Predictions of a model fitted to DFT for materials that may not exist

[ML-r2SCAN meta-GGA] Co2MnO5(OH) (P1, no. 1), (10-2)-oriented surface: work function Φ = 6.14 eV
[ML-r2SCAN meta-GGA] amorphous Sb oxynitride with 11% N (remark: a learned potential made the glass): formation energy per atom (ΔE_f) = -1.51 eV atom⁻¹
[ML-r2SCAN meta-GGA] V2Co2Ni5 (P-1, no. 2), (10-1)-oriented surface: adsorption energy E_ads of O at the r2SCAN level = -1.72 eV
[ML-r2SCAN+U] MgFeCoO4 (P1, no. 1), (2-10)-oriented surface: ionization potential = 5.40 eV
[ML-r2SCAN+rVV10 with HSE06 band edges] P63/mmc K3Bi(10-10)/P-4m2 Ga2AsP(112) [zincblende (110)], lattice match 4: VBO (K3Bi − Ga2AsP) = 0.98 eV
[ML-r2SCAN meta-GGA] ZrTa3Re2Ni2 (Amm2, no. 38), (100)-oriented surface: work function Φ = 4.13 eV
[ML-r2SCAN+rVV10 with HSE06 band edges] CuGaTe2 (I-42d, no. 122), cobalt-on-copper substitution (Co_{Cu}) (remark: further charges may be stable): (0/1+) donor level above the valence band = 0.47 eV
[ML-r2SCAN+rVV10] CsCa3P2C3N (P4/mmm, no. 123): hole effective mass = 0.72 m_e
[ML-DFT (PBEsol)] Ti4Mn7Al5Rh10 (P4/m, no. 83): predicted electronic band gap = 0.00 eV
[ML-r2SCAN with hybrid band edges] 4H-SiC–a-Ga2Zr2O7 interface (remark: a learned potential made the glass; this method failed a lab check): conduction-band offset ΔE_c (Ga2Zr2O7 minus 4H-SiC) = 0.22 eV
[ML-r2SCAN meta-GGA] Si(100)–TiSe interface, with Al segregated at the interface: energy per unit interface area = 1.12 J m⁻²
[ML-r2SCAN+rVV10 with HSE06 band edges] Au(001) on Hf-ended SrHfO3(101) (orthorhombic perovskite structure): n-type SBH = 3.12 eV
[ML-HSE06 hybrid DFT] BaCaZnAs2 (Cmc21), (010) surface, from the bulk band edges: ionization potential = 2.59 eV
[ML-r2SCAN with HSE06 band edges] YSn3 on CdS(10-10) (remark: this method failed a lab check): n-type SBH = -0.09 eV
[ML-r2SCAN+U] MgMn6Nb4O18 (P3) (remark: without LO-TO splitting): ω_max(Γ) = 780 cm⁻¹
[ML-r2SCAN meta-GGA] Al2Zn2GePb2S9 (Cm, no. 8): formation energy from the elements = -0.86 eV atom⁻¹